AlBaGeF (P3m1, no. 156); ML-DFT-r2SCAN; G-modulus 33.6 GPa
Rb2FeH4 (Pm-3n); ML-DFT-r2SCAN; optical dielectric constant 3.40
film of crystalline Co3Al on amorphous ZrO2; ML-DFT-r2SCAN (remark: a learned potential made the glass; this method failed a lab check); effective work function 4.16 eV
NaClO2F2 (Cmcm, no. 63), Cl-on-Na antisite, under the most favorable growth conditions for the defect; ML-r2SCAN with HSE06 band edges (remark: further charges may be stable); midgap formation energy 1.67 eV
La (001) bonded to BaO-terminated BaTiO3 (001) (cubic perovskite type); ML-r2SCAN+rVV10 with HSE06 band edges; n-type barrier height -0.01 eV
amorphous Co61B30C6W3; ML-DFT-r2SCAN (remark: a learned potential made the glass; the modulus is about 15% above a fully relaxed glass's); Young's modulus E 214 GPa
a-Ca0.43Sr0.32Hf0.25O1.25; ML-r2SCAN+rVV10 (remark: a learned potential made the glass); mass density 5.08 g/cm^3
Sr3GaCrO6 (R-3c), neutral Cr vacancy, Cr-rich; ML-r2SCAN+U; energy of formation 6.93 eV
K3GaMg2 (R-3m, no. 166), (0001) slab; ML-DFT-r2SCAN; work function 2.11 eV
Sn5W2MnRb3O16 (I-42d, no. 122); ML-DFT-r2SCAN; G-modulus 31.2 GPa
Ge/Si0.6875Ge0.28125Sn0.03125 heterojunction, coherently strained to (001)-oriented Si0.75Ge0.25; ML-HSE06 with spin–orbit coupling (remark: this method failed a lab check); conduction band lineup (second layer measured from the first layer) -0.30 eV
Y3AlSb4 (Pmn21); ML-DFT-r2SCAN; room-temperature resistivity 51 uOhm cm
Ni4Co8TiMg3 (P4/mmm, no. 123); ML-DFT-r2SCAN; B_0 147 GPa
cubic SrMg (100)/cubic C (100); ML-r2SCAN+rVV10 with HSE06 band edges (remark: this method failed a lab check); n-type barrier height 4.21 eV
Tl2K4S5 (P-1, no. 2); ML-r2SCAN+rVV10; effective mass of electrons 0.47 m₀
Sr0.5Ca0.5SnO3/KTaO3 heterojunction, coherently strained to (001)-oriented LaGa0.25Sc0.75O3; an ML model of a dielectric-dependent hybrid with spin–orbit coupling (remark: this method failed a lab check); conduction band lineup (second layer measured from the first layer) -0.36 eV
Ag4Ca4Te3SeI4 (R-3m, no. 166), (01-15) slab; an ML model of the study of adsorption in HSE06 (starting from r2SCAN+rVV10's structures); E_ads of CO (HSE06) -0.33 eV
Zr5Ge4Mo2N (Pnma), (102) surface; ML-DFT-r2SCAN; surface energy per unit area 1.95 J m⁻²
Bi5Pt2Sr4 (P2/m, no. 10); ML-r2SCAN+rVV10; heat of formation -0.79 eV/atom
OsTe2 (Pnnm), N on Te's site; ML-DFT-HSE06 (remark: further charges may be stable); (0/-1) level relative to the valence band maximum 0.67 eV
Cu3Au (111) bonded to LaGaO3 (010) (orthorhombic perovskite type); ML-r2SCAN+rVV10 with HSE06 band edges; n-type barrier height 3.05 eV
GeS2 (germanium disulfide) (P21/c, no. 14), Se-on-Ge substitution; an ML model of the study of a defect (r2SCAN+rVV10, against HSE06's band edges, with one trapped carrier's self-interaction removed) (remark: further charges may be stable); defect formation energy for a midgap Fermi level, minimized over the allowed atomic chemical potentials 1.64 eV
Mo3NbBa12Se11 (P-6m2, no. 187); ML-r2SCAN+rVV10; estimated bandgap energy 0.00 eV
a-SiSrOxNy (Si:Sr = 78:22, O:N = 63:37); ML-DFT-HSE06 (remark: a learned potential made the glass); estimated bandgap with tail states 4.27 eV